## RbAl₂Ga₃S₈ in R3
ML-DFT (r2SCAN) results
remark: without LO-TO splitting
top zone-centre optical mode: 486 cm⁻¹

## Ca₄PdBi₂ in R3̄m
ML-DFT (r2SCAN) results
estimated energy band gap: 0.07 eV

## H-terminated diamond(111)/Pt₃In interface
ML-r2SCAN with HSE06 band edges results
remark: this method failed a lab check
n-type Schottky barrier: 4.71 eV

## ThV₂MoO₁₀ in Pc
ML-r2SCAN+rVV10 results
shear modulus: 26.0 GPa

## Sr₂Cu₃F₁₀ in R3
ML-r2SCAN+U results
estimated energy band gap: 2.90 eV

## KTbO2 in R-3m
ML-r2SCAN and r2SCAN+rVV10 results
ε_inf: 3.41

## dicadmium stannate in P4₂/ncm
ML-DFT (r2SCAN) results
ε_inf: 4.40

## YSc₂Si₄ in Cmcm
ML-DFT (r2SCAN) results
remark: without LO-TO splitting
top zone-centre optical mode: 426 cm⁻¹

## ZnO(101̄0)/V₂C interface
ML-r2SCAN with HSE06 band edges results
remark: this method failed a lab check
n-type Schottky barrier: -0.11 eV

## Nb₃Ru on a-SiO₂
ML-DFT (r2SCAN) results
remark: a learned potential made the glass
unrelaxed work of separation: 2.06 J m⁻²

## P63/mmc K3As(10-10) on C2/c BiVO4(110)
ML-r2SCAN+rVV10 with HSE06 band edges results
valence band discontinuity ΔEv (positive if higher in K₃As): 2.52 eV

## CsAuSe₂ in P4/mbm
ML-HSE06 with spin-orbit coupling results
estimated energy band gap: 1.68 eV

## Pd2Be in I4/mmm
ML-DFT (r2SCAN) results
shear modulus: 70 GPa

## Rb₂PtSb(100) in Cmcm
ML-r2SCAN+rVV10 results
vacuum work function: 1.50 eV

## RuSi₂O₆ in Fddd
ML-DFT (r2SCAN) results
me*: 10.3 m_0

## Y2Ir3O7Se2 in Pbcm
ML-hybrid DFT (HSE06) results
formation enthalpy: -1.75 eV atom⁻¹

## Na4FeAu in P4/mcc, (221) surface
ML-DFT (r2SCAN) results
γ_surf: 0.35 J m⁻²

## BiTiTaO₆(011) in Pna2₁
ML-DFT (r2SCAN) results
ionization potential (IP): 6.41 eV

## TiN(001)/Ti₂N(101) interface
ML-r2SCAN+rVV10 results
remark: this method failed a lab check
work of separation: 2.75 J m⁻²

## Ag2PtCl6 in R-3, Ag vacancy
ML-hybrid DFT (HSE06) results
remark: further charges may be stable
acceptor ionization energy (−/0): 0.46 eV

## TlSnS in P4₂/m, temperature: 300
ML-r2SCAN+D4 results
isotope-pure κph at T = 300 K, averaged over directions (BTE, r2SCAN): 0.49 W/m·K

## 1L-ZrS₂/RuAl(110)
ML-r2SCAN+rVV10 results
unrelaxed work of separation W_sep: 1.99 J m⁻²

## solid solution of boron in aluminum at a temperature of 900 K
ML-DFT (r2SCAN) results
grain boundary segregation free energy: -0.75 eV

## RbZnF₄ in P2₁/c
ML-DFT (r2SCAN) results
hole effective mass mh*: 4.2 m_0

## K₄BaI₆ in R3̄c
ML-r2SCAN+rVV10 results
shear modulus: 6.4 GPa

## junction between β-AlGaO₃ and β-(AlₓIn₁₋ₓ)₂O₃ (x = 0.75), (010) orientation, at the in-plane lattice constant of β-Ga₂O₃
an ML model of a dielectric-dependent hybrid with spin–orbit coupling results
remark: this method failed a lab check
valence band discontinuity ΔEv (positive if higher in β-AlGaO₃): 0.24 eV

## junction between ZnₓCd₁₋ₓSe (x = 0.1875) and CdS₁₋ₓSeₓ (x = 0.875), (110) orientation, at the in-plane lattice constant of GaSb
ML-HSE06 with spin–orbit coupling results
remark: this method failed a lab check
conduction band discontinuity ΔEc (positive if higher in CdS₀.₁₂₅Se₀.₈₇₅): -0.04 eV

## F-43m AlSb(110) on Pbcn MgTe2O5(001)
ML-r2SCAN+rVV10 results
remark: this method failed a lab check
work of separation: 0.59 J m⁻²

## P63/mmc Co(0001) on F-43m BAs(110)
ML-r2SCAN+rVV10 results
remark: this method failed a lab check
work of separation: 2.56 J m⁻²

## NiAu₄Fe in P4/mmm
ML-DFT (r2SCAN) results
estimated energy band gap: 0.00 eV

## Si0.03125Ge0.96875/Si0.875Sn0.125 on Si0.25Ge0.75(001)
ML-HSE06 with spin–orbit coupling results
remark: this method failed a lab check
valence band discontinuity ΔEv (positive if higher in Si₀.₀₃₁₂₅Ge₀.₉₆₈₇₅): 0.48 eV

## BeTi2O3 in P-62m
ML-r2SCAN+U results
hole effective mass mh*: 1.30 m_0